Ni5SbAs (P4/mmm); ML-r²SCAN; phonon-limited resistivity at 300 K 24 μΩ cm
Zn2I3Br (Pmm2); ML-r2SCAN+rVV10; hole mass 0.9 m_e
YbPtIn4 (Cmcm); ML-r²SCAN; plasma frequency 4.2 eV
monoclinic Pd<sub>6</sub>P<sub>5</sub> (P2<sub>1</sub>/m, #11), neutral P monovacancy (V<sub>P</sub>), P-rich conditions; ML-r²SCAN; formation energy 1.0 eV